## YSc₂HfS₆ (R3m)
ML-r2SCAN+rVV10 results
orientation-averaged linear expansion coefficient α(300 K): 9 ×10⁻⁶ K⁻¹

## Al₃Cr₄TiO₁₂ (R3̄)
ML-DFT-r2SCAN results
electron effective mass: 8 m_0

## CuAuInSb (P3m1)
ML-DFT (LDA) results
predicted energy band gap: 0.0 eV

## Ta (Im-3m), dilute Ru solute
ML-DFT-r2SCAN results
solution energy relative to the elemental solute: -1.3 eV